Estimates for ideal, clean interfaces

{"compound": "rhombohedral sodium bismuthate (0001) on an orthorhombic barium titanate (100) substrate", "method": "surrogate r²SCAN+rVV10", "work of separation (WoS) [J/m^2]": 0.91}
{"compound": "α-Pt₂Si (112) on a cubic silver bromide (110) substrate", "method": "surrogate r²SCAN+rVV10", "remark": "this method failed a lab check: work of separation", "work of separation (WoS) [J/m^2]": 1.29}
{"compound": "Pnma Ni2Si(100) on P4/ncc Sr3SiO5(100)", "method": "surrogate r²SCAN+rVV10", "remark": "this method failed a lab check: work of separation", "work of separation (WoS) [J/m^2]": 1.17}
{"compound": "tetragonal pentamolybdenum trisilicide (101) on a monoclinic molybdenum dioxide (100) substrate", "method": "surrogate r²SCAN+rVV10", "work of separation (WoS) [J/m^2]": 2.47}
{"compound": "trigonal SrGeTeO₆ (0001) on a tetragonal BaAu₂O₄ (110) substrate", "method": "surrogate r²SCAN+rVV10", "work of separation (WoS) [J/m^2]": 1.03}
{"compound": "Fm-3m Au(111) on R-3c InF3(10-14)", "method": "surrogate r²SCAN+rVV10", "remark": "this method failed a lab check: work of separation", "work of separation (WoS) [J/m^2]": 0.66}
{"compound": "β′-TaRu (110) on a cubic potassium hexachloroplatinate (100) substrate", "method": "surrogate r²SCAN+rVV10", "remark": "this method failed a lab check: work of separation", "work of separation (WoS) [J/m^2]": 1.02}
{"compound": "rhombohedral PdCoO₂ (01-15) on a tetragonal dinickel boride (211) substrate", "method": "surrogate r²SCAN+rVV10", "work of separation (WoS) [J/m^2]": 3.07}
{"compound": "tetragonal niobium phosphide (101) on a WC-type zirconium monotelluride (10-11) substrate", "method": "surrogate r²SCAN+rVV10", "work of separation (WoS) [J/m^2]": 3.06}
{"compound": "hexagonal ruthenium (0001) on a palmierite-type barium orthovanadate (0001) substrate", "method": "surrogate r²SCAN+rVV10", "remark": "this method failed a lab check: work of separation", "work of separation (WoS) [J/m^2]": 0.47}
{"compound": "I4/mmm TiAl3(001) on I4/mcm RbN3(001)", "method": "surrogate r²SCAN+rVV10", "remark": "this method failed a lab check: work of separation", "work of separation (WoS) [J/m^2]": 1.36}
{"compound": "bcc tantalum (100) on an orthorhombic CaTi₂O₄ (001) substrate", "method": "surrogate r²SCAN+rVV10", "work of separation (WoS) [J/m^2]": 2.5}